Surrogate-model predictions

{"formula": "wurtzite AlN", "sg": "P63mc", "case": "Ta atom occupying an Al site beside a Si_Al substitution", "xc": "ML-HSE06", "binding energy (positive if they attract) (Si_Al(+1) + Ta_Al(0) → Si_Al–Ta_Al(+1)) [eV]": 0.21}
{"formula": "hexagonal La2O3", "case": "Ta interstitial carrying total charge +1", "xc": "ML-estimated r2SCAN", "migration barrier [eV]": 1.31}
{"formula": "HfZrO4", "sg": "Pc", "case": "Be at a site normally held by Hf and F occupying one O site on neighbouring sites, an ordered alloy", "xc": "surrogate HSE06", "binding energy (positive if they attract) (between neutral defects) [eV]": 4.79}
{"formula": "monoclinic ZrO2", "case": "complex of a Ge atom occupying a Zr site and Si on the O site", "xc": "ML-estimated HSE06", "pair binding energy at total charge +6 [eV]": 1.46}
{"formula": "rutile SnO2", "case": "Te occupying one O site directly beside C occupying one O site", "xc": "estimated HSE06", "reaction energy gain for C_O(0) + Te_O(0) → C_O–Te_O(0) [eV]": 1.58}
{"formula": "Si", "case": "interstitial Fe atom paired with substitutional vanadium", "xc": "ML-predicted HSE06", "E_bind (energy released on pairing) for (vanadium(Si)-Feᵢ)⁺ formed from vanadium(Si)⁰ + Feᵢ⁺ [eV]": 0.71}
{"formula": "diamond (C)", "case": "Co_C substitutional defect directly beside one C atom in an interstitial position", "xc": "estimated HSE06", "remark": "shallow levels aren't counted", "ε(-1/-2) above the valence band maximum [eV]": 4.97}
{"formula": "zinc-blende GaP", "case": "Li on Ga's site next to Ta on Ga's site", "xc": "ML-estimated HSE06", "remark": "shallow levels aren't counted", "-1/-2 thermodynamic level (from VBM) [eV]": 2.01}
{"formula": "BN", "sg": "F-43m", "case": "C on N's site next to Fe on B's site", "xc": "estimated HSE06", "binding energy with pair and constituents neutral [eV]": 1.55}
{"formula": "TiO2", "case": "Ta_int [+2], rutile", "xc": "ML-HSE06", "energy barrier for diffusion (excluding formation) [eV]": 1.9}
{"formula": "4H-SiC", "case": "complex of one Mn atom in an interstitial position and the C_i defect at nearest-neighbour separation", "xc": "surrogate HSE06", "remark": "shallow levels aren't counted", "+3/+2 ionization level above the VBM [eV]": 0.13}
{"formula": "YOF", "case": "diffusing Ru interstitials carrying total charge +2, rhombohedral", "xc": "surrogate r2SCAN", "rate-limiting migration barrier [eV]": 2.42}
{"formula": "cubic Sc2O3", "sg": "Ia-3", "case": "Cu_Sc-Ge_Sc pair", "xc": "ML-estimated HSE06", "remark": "shallow levels aren't counted", "+1/0 level relative to the VBM [eV]": 1.48}
{"formula": "Mo", "sg": "Im-3m", "case": "O_Mo–V_Mo complex, bcc", "xc": "ML-predicted r2SCAN", "migration barrier [eV]": 1.21}
{"formula": "bixbyite In2O3", "case": "nearest-neighbor pair of a V_In vacancy and Y substituting for In", "xc": "surrogate HSE06", "stabilization energy of the pair in Y_In(0) + v_In(+1) → Y_In–v_In(+1) [eV]": 0.35}
{"formula": "β-Ga2O3", "case": "Cl atom at an interstitial site paired with a Fe atom at an interstitial site", "xc": "surrogate HSE06", "remark": "shallow levels aren't counted", "ε(+2/+1) − E_V [eV]": 2.23}
{"formula": "InGaZnO4", "sg": "P2/m", "case": "barium replacing a zinc atom next to substitutional beryllium on the gallium sublattice, an ordered alloy", "xc": "estimated HSE06", "stabilization energy of the pair in Ba_Zn(+1) + Be_Ga(0) → Ba_Zn–Be_Ga(+1) [eV]": 1.15}
{"formula": "LaAlO3", "sg": "R-3c", "case": "interstitial Fe diffusion, rhombohedral, charge +2", "xc": "ML-HSE06", "migration enthalpy [eV]": 1.29}
{"formula": "ZnS", "case": "Hf on the Zn site paired with a Zn vacancy in charge state -2, zinc-blende", "xc": "estimated HSE06", "migration energy [eV]": 1.67}
{"formula": "MgO", "sg": "Fm-3m", "case": "1NN complex of one Mn atom in an interstitial position with interstitial Mn", "xc": "ML-estimated HSE06", "defect-pair binding energy for Mn_i(+2) + Mn_i(+2) → Mn_i–Mn_i(+4) [eV]": -0.88}
{"formula": "quartz (SiO2)", "sg": "P3221", "case": "barium at a silicon site paired with interstitial copper", "xc": "ML-estimated HSE06", "remark": "shallow levels aren't counted", "+1/0 charge-state transition energy above the VBM [eV]": 2.41}
{"formula": "InP", "sg": "F-43m", "case": "Pt atom at an interstitial site in charge state +2, zinc-blende", "xc": "estimated r2SCAN", "migration energy [eV]": 1.09}
{"formula": "rock-salt TiC", "case": "He in interstitial configuration", "xc": "ML-r2SCAN", "diffusion barrier [eV]": 1.02}
{"formula": "polar orthorhombic HfO2", "case": "extra, interstitial Cr atom next to an extra, interstitial N atom", "xc": "surrogate HSE06", "remark": "shallow levels aren't counted", "ε(+1/0) above the valence band maximum [eV]": 3.44}
{"formula": "wurtzite ZnO", "case": "Si occupying one Zn site and substitutional Cd on the Zn site on neighbouring sites", "xc": "estimated HSE06", "fixed-charge binding energy (q = +2) [eV]": 0.16}
{"formula": "α-Al2O3", "sg": "R-3c", "case": "As on the O site paired with Sn in place of one Al atom", "xc": "ML-predicted HSE06", "defect-pair binding energy for As_O(+2) + Sn_Al(+1) → As_O–Sn_Al(+3) [eV]": -0.42}
{"formula": "α-GaN", "case": "Sc in place of one Ga atom paired with a Cl_i interstitial", "xc": "estimated HSE06", "binding energy (positive if they attract) (Sc_Ga(0) + Cl_i(+1) → Sc_Ga–Cl_i(+1)) [eV]": 0.45}
{"formula": "fluorite CaF2", "case": "vacancy-mediated Ta_Ca (V_Ca partner) with charge -2", "xc": "surrogate r2SCAN", "diffusion barrier [eV]": 2.43}
{"formula": "C-type Y2O3", "case": "Na on Y's site next to a vacancy of O", "xc": "ML-HSE06", "binding energy (Fermi level at mid-gap) [eV]": 1.8}
{"formula": "hafnon, HfSiO4", "case": "first-neighbour pair formed by Ag at a site normally held by Si and substitutional O on the Si site", "xc": "ML-predicted HSE06", "binding energy (positive if they attract) (Ag_Si(0) + O_Si(+1) → Ag_Si–O_Si(+1)) [eV]": 1.39}
{"formula": "cubic ZnTe", "case": "1NN complex of Ge substituting for Zn with an extra Cl atom between lattice sites", "xc": "ML-estimated HSE06", "binding energy (positive if they attract) (between neutral defects) [eV]": 0.84}
{"formula": "zinc-blende CdTe", "case": "Cd interstitial beside F replacing a Te atom", "xc": "ML-predicted HSE06", "pair binding energy at total charge -1 [eV]": 1.53}